Values estimated by a neural network for possibly hypothetical materials.

intermetallic CaTaSn4 [#216]; ML-DFT (r2SCAN); shear modulus 21 GPa
intermetallic Y2Ir2Cu [#71]; ML-DFT (r2SCAN); shear modulus 40 GPa
Cs7Cd3F13 (cesium cadmium fluoride) [#140]; ML-r²SCAN+rVV10; m_e* 0.6 m₀
Pr2In3Bi3PtO8 [#225]; ML-DFT (r2SCAN); m_e* 0.23 m₀
interface of Ba0.5Sr0.5ZrO3 with SrGeO3, coherently strained to (001)-oriented KNbO3; an ML model of a dielectric-dependent hybrid+SOC (remark: this method failed a lab check); conduction band discontinuity ΔE_c (positive if higher in SrGeO3) -2.9 eV
Sn4BiSb2 [I-4m2]; ML-r²SCAN+rVV10; shear modulus 18 GPa
intermetallic Ba2Ga3Ag [#69]; ML-DFT (r2SCAN); ΔH_f -0.5 eV/atom
Ruddlesden–Popper Ba3Zr2O7; ML-DFT (r2SCAN); high-frequency dielectric constant 4.2
Y2ZnNiO6 (yttrium zinc nickel oxide) [#148]; ML-r²SCAN+U; K_0 182 GPa
glassy Si0.51B0.3Mg0.19O1.66; ML-r²SCAN+rVV10 (remark: a learned potential made the glass); ΔE_form -2.8 eV/atom
interface of GaAsP (P content 87.5%) with Al0.25Ga0.75As0.6875Sb0.3125, coherently strained to (001)-oriented GaP; ML-HSE06+SOC (remark: this method failed a lab check); conduction band discontinuity ΔE_c (positive if higher in Al0.25Ga0.75As0.6875Sb0.3125) -0.3 eV
intermetallic Mg2Sc8Cu3Pd3(112) slab [#115]; ML-DFT (r2SCAN); surface energy γ 1.3 J m-2
KSbO3 [#161]; ML-hybrid DFT (HSE06); high-frequency dielectric constant 3.4
Li3TaO4 (lithium tantalum oxide) [#79], Li vacancy, in the growth that favours it most; ML-r²SCAN with HSE06 band edges (remark: further charges may be stable); formation energy ΔE_f with the Fermi level at the center of the bandgap 0.2 eV
glassy Pb0.65Si0.35O1.35; ML-r²SCAN+rVV10 (remark: a learned potential made the glass); Young's modulus E 38 GPa
Mg30Pt17Zn2 [P-4m2], neutral Pt vacancy, Pt-rich; ML-DFT (r2SCAN); defect formation enthalpy ΔH_f 0.5 eV